ML-r²SCAN predicts that SrZn2Al [No. 139] has an imaginary part of the dielectric constant due to interband transitions at 0.75 eV of 34.3.
ML-r²SCAN predicts that PdPtBe4B4 [No. 47] has an imaginary part of the dielectric constant due to interband transitions at 0.75 eV of 24.6.
ML-r²SCAN predicts that Sc2Cu [No. 194] has an imaginary part of the dielectric constant due to interband transitions at 0.75 eV of 36.6.
ML-r²SCAN gives AlInNi10Se2 [No. 107] an imaginary part of the dielectric constant due to interband transitions at 0.75 eV of 66.
ML-r²SCAN predicts that Cu2Rh5GeB2 [No. 127] has an imaginary part of the dielectric constant due to interband transitions at 0.75 eV of 40.0.
ML-r²SCAN predicts that Sc7Ni10B2C7 [No. 166] has an imaginary part of the dielectric constant due to interband transitions at 0.75 eV of 33.9.
ML-r²SCAN gives Ca3Sc2NbN6 [No. 12] an imaginary part of the dielectric constant due to interband transitions at 0.75 eV of 6.5.
ML-r²SCAN gives CrRuRhSi [No. 216] an imaginary part of the dielectric constant due to interband transitions at 0.75 eV of 23.9.
ML-r²SCAN predicts that La7FeGe2 [No. 164] has an imaginary part of the dielectric constant due to interband transitions at 0.75 eV of 50.6.
ML-r²SCAN predicts that ZnMgPtAg [No. 216] has an imaginary part of the dielectric constant due to interband transitions at 0.75 eV of 33.2.
ML-r²SCAN gives Hf2Ag4TiPd3 [No. 115] an imaginary part of the dielectric constant due to interband transitions at 0.75 eV of 43.0.
ML-r2SCAN+rVV10 gives Ti4RuTe3 [No. 65] an imaginary part of the dielectric constant due to interband transitions at 0.75 eV of 22.6.